Machine-learning estimates (not calculations).

Calculations on orthorhombic LuCo(CO3)2 (Pnma, orthorhombic) with ML-r2SCAN+U yield a hole mass of 7.8 m_e.
With ML-r2SCAN+U+rVV10, we obtain for the triclinic MnSb2Br12 (0 1 1) surface (P-1, triclinic) (from the bulk band edges) an ionization potential of 7.22 eV.
With an ML model of a learned potential, we obtain for amorphous Y37Ge31Sc23Mg9 oxide a density of 4.37 g/cm³.
With ML-DFT-r2SCAN, we obtain for orthorhombic Hf3C2Sb (C222_1, orthorhombic) a plasma frequency of 3.84 eV.
With ML-DFT-r2SCAN, we obtain for a dilute Mn dopant in tetragonal Pd (I4/mmm, tetragonal) a heat of solution from its element of -1.71 eV.
Calculations on the hexagonal Li5BiTe (21-30) surface (P6_3/mmc, hexagonal) (from the bulk band edges) with ML-r2SCAN+rVV10 yield an ionization potential of 3.51 eV.
With ML-DFT-r2SCAN, we obtain for rhombohedral Ca2BiGaO6 (R3, rhombohedral) a shear modulus of 61 GPa.
With ML-DFT-r2SCAN, we obtain for amorphous Al0.37Hf0.37Zr0.26O1.435N0.253 (remark: a learned potential made the glass) a static dielectric constant of 17.9.
With ML-r2SCAN and r2SCAN+rVV10, we obtain for orthorhombic NaZn3AlSe5 (P2_12_12_1, orthorhombic) a static dielectric constant of 9.0.
With ML-r2SCAN+rVV10, we obtain for Cs2Rb4Zn3Po6 (Ibam) a formation energy of -0.89 eV per atom.
Calculations on the (11-20) surface of AuCrTe2 (R3m) with ML-DFT-r2SCAN yield an adsorption energy of H by r2SCAN of 0.33 eV.
With ML-DFT-r2SCAN, we obtain for the tetragonal Ti5Ni4Zn (1 1 0) surface (P4/mmm, tetragonal) a surface energy of 1.89 J/m².
With ML-DFT-HSE06, we obtain for orthorhombic YWN3 (Pmc2_1, orthorhombic) an estimated band gap of 2.19 eV.
Calculations on FeSnO(BO3) (Pnma) with ML-DFT-r2SCAN (remark: without LO-TO splitting) yield a highest zone-center phonon frequency of 1339 cm⁻¹.
Calculations on a film of CuAu (101) on LiGaO2 (100) with ML-r2SCAN+rVV10 with HSE06 band edges yield an electron barrier of 2.14 eV.
With ML-r2SCAN+U, we obtain for orthorhombic Lu10Fe10S29 (Pmmm, orthorhombic) a shear modulus of 32.2 GPa.
Calculations on the orthorhombic PuNi2Ga (1 0 0) surface (Pmma, orthorhombic) with ML-r2SCAN+rVV10 yield a surface energy of 1.62 J/m².
Calculations on Cr3Fe9Te4S12 (I4mm) with ML-r2SCAN+rVV10 yield a bulk modulus of 33.5 GPa.
With ML-r2SCAN+rVV10, we obtain for monolayer WSe2 on In(001) a unrelaxed work of separation of 0.37 J/m².
With ML-DFT-r2SCAN, we obtain for the (0001) surface of BaPt3In4 (R-3m) a surface energy of 0.70 J/m².
Calculations on amorphous Ca67Zr25Mg8 (at.%) with ML-DFT-r2SCAN (remark: a learned potential made the glass) yield a density of 2.33 g/cm³.
Calculations on the (001) surface of Cs3Rb3Ba4Np2O12 (I-42m) (from the bulk band edges) with ML-DFT-r2SCAN yield an ionization potential of 1.72 eV.
Calculations on a film of CuPd (110) on LaScO3 (100) with ML-r2SCAN+rVV10 with HSE06 band edges yield an electron barrier of 2.86 eV.
Calculations on amorphous Si0.64Mg0.29Sc0.07O0.927N0.499 with ML-DFT-HSE06 (remark: a learned potential made the glass) yield an estimated gap with tail states of 4.26 eV.
Calculations on amorphous Al0.54Si0.46O1.216N0.343 with ML-DFT-HSE06 (remark: a learned potential made the glass) yield an estimated gap with tail states of 4.54 eV.
Calculations on the rhombohedral TlFe(AlO3)2 (10-14) surface (R-3, rhombohedral) with ML-RPBE yield an adsorption energy of OH by RPBE of 0.89 eV.
With ML-DFT-HSE06, we obtain for nickel at the strontium position (Ni_Sr) in hexagonal Sr3GaN3 (P6_3/m, hexagonal) (remark: further charges may be stable) a transition level above valence band (0/-1) of 1.22 eV.
Calculations on the (130) surface of Cs2PdTe2 (Cmcm) (from the bulk band edges) with ML-r2SCAN+rVV10 yield an ionization potential of 3.61 eV.
Calculations on the (001) surface of YPSe2S2 (P-1) (from the bulk band edges) with ML-DFT-HSE06 yield an ionization potential of 6.80 eV.
Calculations on the orthorhombic La2CaC2 (0 1 0) surface (Pbam, orthorhombic) with ML-DFT-r2SCAN yield a surface energy of 0.73 J/m².
With ML-r2SCAN+rVV10, we obtain for a neutral missing sulfur atom (v_S) in monoclinic NaCdCrS3 (C2/c, monoclinic) (sulfur-rich environment) a formation energy of 2.53 eV.
With ML-r2SCAN+U, we obtain for triclinic CrSnF6 (P-1, triclinic) (remark: without LO-TO splitting) a highest zone-center phonon frequency of 590 cm⁻¹.